Surrogate-model predictions

With ML-r²SCAN+rVV10, we obtain for a CuAu (001)/Pb2O3 (10-2) junction (remark: this method failed a lab check: work of separation) an ideal work of separation (W_sep) of 2.07 J/m^2.
Calculations on P42/mnm SnO2(100) on Fm-3m CdO(100) with ML-r²SCAN+rVV10 yield an ideal work of separation (W_sep) of 0.67 J/m^2.
With ML-r²SCAN+rVV10, we obtain for a ThSe (100)/Co2AlSi2 (01-11) junction an ideal work of separation (W_sep) of 2.09 J/m^2.
With ML-r²SCAN+rVV10, we obtain for a Pd4Se (110)/Y3GaO6 (110) junction (remark: this method failed a lab check: work of separation) an ideal work of separation (W_sep) of 1.71 J/m^2.
With ML-r²SCAN+rVV10, we obtain for the AgMg (110)–Sc2Si2O7 (110) interface (remark: this method failed a lab check: a work of adhesion's change between two substrates) a separation work of 0.94 J/m^2.
Calculations on Fm-3m SnF3(111) on P-3m1 SrZn2As2(0001) with ML-r²SCAN+rVV10 yield an ideal work of separation (W_sep) of 0.54 J/m^2.
Calculations on Fm-3m PtIn2(111) on I-42d MgGeP2(100) with ML-r²SCAN+rVV10 (remark: this method failed a lab check: work of separation) yield an ideal work of separation (W_sep) of 1.23 J/m^2.
Calculations on a Sr (10-10)/Cd (10-10) junction with ML-r²SCAN+rVV10 yield an ideal work of separation (W_sep) of 1.45 J/m^2.
With ML-r²SCAN+rVV10, we obtain for an ilmenite-type CaSnO3 (0001)/Ca2SnO4 (010) junction an ideal work of separation (W_sep) of 1.41 J/m^2.
With ML-r²SCAN+rVV10, we obtain for a Ti5Si4 (001)/ThP (100) junction an ideal work of separation (W_sep) of 1.91 J/m^2.
With ML-r²SCAN+rVV10, we obtain for a Hf3Al3C5 (0001)/BaNiO3 (10-10) junction (remark: this method failed a lab check: work of separation) an ideal work of separation (W_sep) of 2.94 J/m^2.
Calculations on an YGa2 (0001)/PrCd (111) junction with ML-r²SCAN+rVV10 yield an ideal work of separation (W_sep) of 2.23 J/m^2.
Calculations on C2/m TaSb2(001) on Ama2 Sr2SnS4(010) with ML-r²SCAN+rVV10 (remark: this method failed a lab check: work of separation) yield an ideal work of separation (W_sep) of 1.54 J/m^2.
Calculations on C2/c Y2GeO5(20-1) on P-1 Te3SeO8(001) with ML-r²SCAN+rVV10 yield an ideal work of separation (W_sep) of 0.72 J/m^2.
Calculations on Pa-3 CuS2(100) on Pm-3m ScRh3(100) with ML-r²SCAN+rVV10 yield an ideal work of separation (W_sep) of 3.08 J/m^2.
Calculations on Fd-3m YPt2(110) on Cmc21 ZrGeTe4(010) with ML-r²SCAN+rVV10 (remark: this method failed a lab check: work of separation) yield an ideal work of separation (W_sep) of 1.28 J/m^2.
Calculations on a PtCoO2 (0001)/NiTiO3 (0001) junction with ML-r²SCAN+rVV10 (remark: this method failed a lab check: work of separation) yield an ideal work of separation (W_sep) of 2.9 J/m^2.
With ML-r²SCAN+rVV10, we obtain for a HfC (100)/CaAl4O7 (110) junction (remark: this method failed a lab check: work of separation) an ideal work of separation (W_sep) of 1.33 J/m^2.
Calculations on Pa-3 PdSb2(111) on P-3m1 CaMg2Sb2(0001) with ML-r²SCAN+rVV10 (remark: this method failed a lab check: work of separation) yield an ideal work of separation (W_sep) of 1.65 J/m^2.
Calculations on the Mo (110)–β-gallia-type Ga2O3 (010) interface with ML-r²SCAN+rVV10 (remark: this method failed a lab check: a work of adhesion's change between two substrates) yield a separation work of 2.96 J/m^2.
Calculations on a DyH2 (110)/tetragonal GeO2 (100) junction with ML-r²SCAN+rVV10 (remark: this method failed a lab check: work of separation) yield an ideal work of separation (W_sep) of 2.02 J/m^2.
Calculations on I-42m Cu2ZnSiTe4(110) on P-3m1 MgI2(0001) with ML-r²SCAN+rVV10 yield an ideal work of separation (W_sep) of 0.14 J/m^2.
Calculations on an In (101)/SrS2 (001) junction with ML-r²SCAN+rVV10 (remark: this method failed a lab check: work of separation) yield an ideal work of separation (W_sep) of 1.08 J/m^2.
Calculations on the CuAu (101)–B-terminated Mo2B (001) interface with ML-r²SCAN+rVV10 (remark: this method has passed no lab check, and failed one on pairs that react) yield a separation work of 3.16 J/m^2.
Calculations on Pm-3m PdCu3(111) on I4/mmm BaO2(001) with ML-r²SCAN+rVV10 (remark: this method failed a lab check: work of separation) yield an ideal work of separation (W_sep) of 0.87 J/m^2.
With ML-r²SCAN+rVV10, we obtain for a NbB (010)/LaZn5 (11-21) junction an ideal work of separation (W_sep) of 3.27 J/m^2.
Calculations on Pa-3 PdAs2(110) on Fd-3m Si(100) with ML-r²SCAN+rVV10 (remark: this method failed a lab check: work of separation) yield an ideal work of separation (W_sep) of 1.9 J/m^2.
With ML-r²SCAN+rVV10, we obtain for a SnF3 (110)/ZrS3 (001) junction an ideal work of separation (W_sep) of 0.12 J/m^2.
With ML-r²SCAN+rVV10, we obtain for a BaMgF4 (010)/KZnF3 (110) junction an ideal work of separation (W_sep) of 0.69 J/m^2.
With ML-r²SCAN+rVV10, we obtain for I-42d AgGaSe2(110) on Pnma LaInO3(100) an ideal work of separation (W_sep) of 1.08 J/m^2.
Calculations on R-3m Ti8C5(01-12) on P63/mmc Pm(0001) with ML-r²SCAN+rVV10 yield an ideal work of separation (W_sep) of 2.55 J/m^2.
Calculations on an Au (111)/Na (110) junction with ML-r²SCAN+rVV10 yield an ideal work of separation (W_sep) of 1.66 J/m^2.